Surrogate-model predictions

α-Al2O3 (R-3c), B on Al's site next to Ta on Al's site | surrogate HSE (remark: shallow levels aren't counted) | transition level ε(2-/3-) measured from the VBM: 7.8 eV
A-La2O3, tungsten–nickel defect pair (W_La–Ni_i) | ML-estimated HSE (remark: shallow levels aren't counted) | transition level ε(4+/3+) measured from the VBM: 2.24 eV
monoclinic HfO2 (No. 14), fluorine–lanthanum defect pair (F_O–La_Hf) | ML-HSE (remark: shallow levels aren't counted) | transition level ε(2+/1+) measured from the VBM: 0.2 eV
wurtzite GaN (No. 186), fluorine–gallium defect pair (F_N–Ga_i) | surrogate HSE (remark: shallow levels aren't counted) | transition level ε(3+/1+) measured from the VBM: 1.95 eV
monoclinic Ga2O3, rhenium–scandium defect pair (Re_Ga–Sc_Ga) | ML-predicted HSE (remark: shallow levels aren't counted) | transition level ε(2+/1+) measured from the VBM: 2.48 eV
wurtzite ZnO (No. 186), lanthanum–zinc defect pair (La_Zn–Zn_i) | surrogate HSE (remark: shallow levels aren't counted) | transition level ε(3+/1+) measured from the VBM: 2.25 eV
bromellite (BeO), chromium–iron defect pair (Cr_i–Fe_i) | estimated HSE (remark: shallow levels aren't counted) | transition level ε(2+/1+) measured from the VBM: 4.71 eV
MgO (Fm-3m), Na on Mg's site next to interstitial Co | ML-estimated HSE (remark: shallow levels aren't counted) | transition level ε(0/1-) measured from the VBM: 5.83 eV
cubic diamond (C), germanium–cobalt defect pair (Ge_C–Co_i) | ML-predicted HSE (remark: shallow levels aren't counted) | transition level ε(0/1-) measured from the VBM: 4.41 eV
alpha-quartz SiO2, aluminum–lithium defect pair (Al_Si–Li_Si) | estimated HSE (remark: shallow levels aren't counted) | transition level ε(3-/4-) measured from the VBM: 5.43 eV
hafnon (HfSiO4), fluorine–antimony defect pair (F_O–Sb_Hf) | ML-HSE (remark: shallow levels aren't counted) | transition level ε(2+/0) measured from the VBM: 3.49 eV
bixbyite In2O3 (Ia-3), S on O's site next to W on In's site | ML-estimated HSE (remark: shallow levels aren't counted) | transition level ε(7+/5+) measured from the VBM: 0.06 eV